Estimated by a model fitted to DFT

estimated r2SCAN+rVV10 run on B-ended TaB2(0001) (aluminium diboride type)–Cd(0001) interface (remark: this method has passed no lab check, and failed one on pairs that react) finished: work of separation = 1.49 J/m2